Na4MoO2P2 in C222 by ML-DFT-r2SCAN → high-frequency dielectric constant ε∞ 5.02
Ta₃GdO₉ in P2₁/m, No. 11 by ML-DFT-r2SCAN → clamped-ion permittivity ε∞ computed with the r2SCAN functional 4.89
Zn₂SiS₄ in I4̄2m, No. 121 by ML-r²SCANh → high-frequency dielectric constant ε∞ 4.87
NaZn2O(BO3) in P21/c by ML-DFT-HSE06 → high-frequency dielectric constant ε∞ 2.72
Zn₄CdSe₄Te in C2, No. 5 by ML-DFT-r2SCAN → high-frequency dielectric constant ε∞ 6.76
WIn₆O₁₂ in R3̄, No. 148 by ML-HSE06, on the structure from r²SCAN+U → high-frequency dielectric constant ε∞ 4.48
CaN₂P in C2/m, No. 12 by ML-DFT-r2SCAN → clamped-ion permittivity ε∞ computed with the r2SCAN functional 4.84
Bi₂CaO₄ in C2/c, No. 15 by ML-r²SCANh → high-frequency dielectric constant ε∞ 4.21